monolayer WSi2N4 on IrO2(110) | ML-r2SCAN+rVV10 | work of adhesion W_adh for rigid separation: 0.55 J/m²
NaCl (100)/NaMgF3 (010) stack | ML-r2SCAN+rVV10 (remark: this method failed a lab check) | work per unit area to separate the interface into two free surfaces: 0.69 J/m²
Pd (111)/KCl (110) | ML-r2SCAN+rVV10 with HSE06 band edges | n-type Schottky barrier: 3.06 eV
β-(Al0.125Ga0.875)2O3/β-Al0.75In0.5Ga0.75O3 heterojunction (substrate: β-Al0.5Ga1.5O3(010)) | an ML model of a dielectric-dependent hybrid + SOC (remark: this method failed a lab check) | valence band lineup (β-Al0.25Ga1.75O3 measured from β-Al0.75In0.5Ga0.75O3): -0.06 eV
trigonal BaMg2BiSb (P3m1, trigonal) | ML-r2SCAN+rVV10 | formation energy per atom: -0.88 eV per atom
amorphous SiO2/HfO2 interface modified by an oxide layer of 75 at.% La and 25 at.% Ta on a cation basis | ML-r²SCAN (remark: a learned potential made the glass; this method failed a lab check; the HfO2 is largely crystalline) | shift in threshold voltage: -0.501 V
triclinic SrNb(BO3)2 (P-1, triclinic) | ML-HSE06 | electronic contribution to the dielectric constant: 3.36
Ti6SnGeC4 (P63/mmc) | ML-r²SCAN | electrical resistivity at 300 K: 19.3 μΩ cm